Formula  Symmetry  Method  Remark  Result
AgZnAuF$_{6}$  P$\bar{3}$1c  ML-r²SCAN+U  without LO-TO splitting  top zone-centre optical mode 475 cm-1
Cd$_{3}$HgS$_{4}$  Pmn2$_{1}$  ML-r²SCAN  -  compression modulus 59 GPa